Estimated by a model fitted to DFT

Calculations on a vacancy of C next to interstitial Fe in diamond with ML-estimated HSE06 (remark: shallow levels aren't counted) yield a -1/-2 level relative to the VBM of 4.71 eV.
Calculations on the 1NN complex of Y on the Al sublattice with an interstitial K atom in wurtzite AlN (P63mc) with ML-estimated HSE06 yield a binding energy (positive if they attract) (Y_Al(0) + K_i(+1) → Y_Al–K_i(+1)) of 0.17 eV.